Output of a DFT surrogate (not first-principles results):

MgGe$_{4}$Te$_{5}$ in R$\bar{3}$m / ML-r²SCAN+rVV10 / F$_{vib}$(1000 K) -509 meV atom⁻¹
wurtz-kesterite Li$_{2}$ZnSnS$_{4}$ / ML-DFT-r2SCAN / F$_{vib}$(1000 K) -320 meV atom⁻¹
Mg2NbN3 in Amm2 / ML-DFT-r2SCAN / F$_{vib}$(1000 K) -169 meV atom⁻¹
TaPd$_{3}$ in Pmmn / ML-DFT-r2SCAN / F$_{vib}$(1000 K) -424 meV atom⁻¹